Calculated results with some random noise added

approximate HSE06 gives the Fe_i-Al_Si complex in Si a binding energy (positive if they attract) (Al_Si(-1) + Fe_i(+1) → Al_Si–Fe_i(0)) of 0.73 eV.
approximate HSE06 gives the V_O-Mg_Zn complex in ZnO a transition level above valence band (+2/0) of 1.83 eV.
approximate HSE06 gives Ge on C's site next to P on C's site in C (space group Fd-3m) a binding energy (positive if they attract) (Ge_C(0) + P_C(+1) → Ge_C–P_C(+1)) of -1.53 eV.
approximate HSE06 gives the Zn_Ga-Ga_Zn complex in ZnGaInO4 (space group P2/m) (long-range-ordered alloy) a binding energy (positive if they attract) (Fermi level at the valence band's top) of 0.35 eV.
approximate HSE06 gives F on O's site next to Zr on In's site in bixbyite In2O3 (space group Ia-3) a binding energy (positive if they attract) (Fermi level at the conduction band's bottom) of -0.48 eV.
approximate HSE06 predicts that the V_In-O_P complex in InP (remark: O_P–v_In(+2) can rearrange into a lower defect; O_P–v_In can rearrange into a lower defect; the host may rearrange around O_P–v_In(+2)) has a transition level above valence band (+2/0) of 0.36 eV.
approximate HSE06 gives the Ta_Hf-N_O complex in HfO2 (space group Pca21) (remark: some electrons of N_O–Ta_Hf(-8) may be the host's own; N_O–Ta_Hf(-8) may not be converged; some electrons of Ta_Hf(-5) may be the host's own; Ta_Hf(-5) may not be converged) a binding energy (positive if they attract) (N_O(-1) + Ta_Hf(-5) + 2 e⁻ → N_O–Ta_Hf(-8)) of -0.88 eV.
approximate HSE06 predicts that the Ga_As-Be_Ga complex in GaAs has a transition level below conduction band (0/-1) of 1.04 eV.
approximate HSE06 predicts that Cl on O's site next to Ta on Zr's site in monoclinic ZrO2 (space group P21/c) has a binding energy (positive if they attract) (Cl_O(-1) + Ta_Zr(0) + e⁻ → Cl_O–Ta_Zr(-2)) of 0.88 eV.
approximate HSE06 gives the Ge_Al-C_Al complex in alpha-Al2O3 (space group R-3c) (remark: C_Al–Ge_Al(-6) has rearranged away from the named sites; some electrons of C_Al–Ge_Al(-6) may be the host's own; C_Al–Ge_Al(-6) may not be converged; the host may rearrange around C_Al(-3); some electrons of Ge_Al(-3) may be the host's own) a binding energy (positive if they attract) (C_Al(-3) + Ge_Al(-3) → C_Al–Ge_Al(-6)) of 1.31 eV.
approximate r2SCAN predicts that diffusion of the Ge_Ru-V_Ru complex in Ru has a migration barrier (in all three dimensions) of 1.76 eV.
approximate HSE06 gives the Ga_i-Al_Ga complex in beta-Ga2O3 a binding energy (positive if they attract) (between neutral defects) of 0.11 eV.